Learned estimates of DFT results for known or invented materials (not simulated directly).

Calculations on BaLi2I2Br2 (P1) with ML-HSE06 with spin-orbit coupling where it matters, averaged at 300 K, over all directions yield a ⟨mh*⟩ (HSE06) of 1.57 m₀.
Calculations on C₄H₁₀CuFB₂ (C2/m) with ML-r2SCAN+rVV10 yield a hole effective mass mp* of 5.0 m₀.
With ML-r2SCAN+rVV10, we obtain for KRbHfMgSe₄ (Pmc2₁) a hole effective mass mp* of 0.98 m₀.
Calculations on AgAl2F7 (Imma) with ML-DFT (r2SCAN) yield a hole effective mass mp* of 15.7 m₀.
With ML-DFT (r2SCAN), we obtain for the francium aluminum hydride FrAlH₂ (Cmcm) a hole effective mass mp* of 0.42 m₀.
Calculations on Tl₂TeO₆ (P2/c) with ML-r2SCAN+rVV10 yield a hole effective mass mp* of 4.7 m₀.
Calculations on La₆Y₅In₃As₂O₂₄ (R-3) with ML-DFT (r2SCAN) yield a hole effective mass mp* of 3.4 m₀.
Calculations on the sodium neptunium oxide NaNp₄O₁₂ (P-1) with ML-r2SCAN+U yield a hole effective mass mp* of 24.0 m₀.